Within ML-r2SCAN, a-SiO2-La2O3-Nb2O5-Al2O3 (11.8 mol% La2O3, 10.5 mol% Nb2O5 and 8.5 mol% Al2O3, balance SiO2) (remark: a learned potential made the glass) is found to have a total dielectric constant (electronic + ionic) of 9.3.
amorphous Si58La27Ti8Zr7 oxide was studied in ML-r2SCAN (remark: a learned potential made the glass), where its total dielectric constant (electronic + ionic) equals 10.9.
amorphous Al37Lu31Nb25Ni7 oxide was studied in ML-r2SCAN (remark: a learned potential made the glass), where its total dielectric constant (electronic + ionic) equals 14.5.
Within ML-r2SCAN, a-Ta2O5-ZrO2-Al2O3-SiO2 (39.4 mol% ZrO2, 9.8 mol% Al2O3 and 9.1 mol% SiO2, balance Ta2O5) (remark: a learned potential made the glass) is found to have a total dielectric constant (electronic + ionic) of 16.6.